Estimates, from a fitted model

ML-estimated work function [electronvolts]:
TlZn2Se2 = 4.78
MnW2O5 [No. 62] = 4.28
TiSi0.096C0.864 = 4.38
Ce0.85Dy0.15B6.2 [No. 221] = 2.69
YCo6 = 3.94
GdHf3Ag2 = 3.73
InMo = 4.34
La0.55Sr0.45B6 = 2.62
Bi1.75P0.25S2.14Se0.86 = 5.06
BaCoSCl = 3.62
In6PH11Se4O2 = 4.40
La0.89Ba0.11B6 = 2.58
CuEu = 2.87
RePt4 = 5.58
HoAl3N3 [No. 194] = 3.48
Gd2SnO5 [Pbam] = 4.65